Estimated by a model fitted to DFT

Task: estimate the surrogate HSE06 result for vanadium at an interstitial site complexed with lutetium replacing hafnium in baddeleyite-type hafnium oxide.
Answer: association energy for (Lu_Hf–vanadium_i) (q = 0) formed from Lu_Hf (q = -1) + vanadium_i (q = +1) (energy released on pairing) 0.46 eV